crystal & space group & method & predicted VBM–CBM gap [eV] \\
\hline
UCuGa$_{2}$ & Pmmn & ML-r2SCAN meta-GGA & 0.0 \\